These calculated values have been blurred a little, so none is exact

Q: What does approximate HSE06 give for Si on Hf's site next to Ta on Hf's site in HfO2 (Pca21) (remark: the host may rearrange around Si_Hf–Ta_Hf(+3))?
A: The binding energy (positive if they attract) (Si_Hf(+1) + Ta_Hf(+1) + h⁺ → Si_Hf–Ta_Hf(+3)) is 0.52 eV.

Q: What does approximate HSE06 give for a single Zn atom replacing Al as a nearest neighbour of substitutional Ca on the Al site in α-Al2O3?
A: The charge-conserving binding energy for Ca_Al(-1) + Zn_Al(0) → Ca_Al–Zn_Al(-1) is 0.6 eV.

Q: What does approximate HSE06 give for substitutional B on the C sublattice next to P on the Si site in 3C-SiC?
A: The association energy for B_C(-1) + P_Si(+1) → B_C–P_Si(0) is 1.42 eV.

Q: What does approximate HSE06 give for the Al_Ga substitutional defect in the first coordination shell of the Mg_Ga substitutional defect in β-Ga2O3?
A: The binding energy (positive if they attract) (between neutral defects) is 0.27 eV.

Q: What does approximate HSE06 give for Mn on Ga's site next to interstitial H in hexagonal GaN?
A: The binding energy (positive if they attract) (Mn_Ga(-1) + H_i(+1) → Mn_Ga–H_i(0)) is 1.25 eV.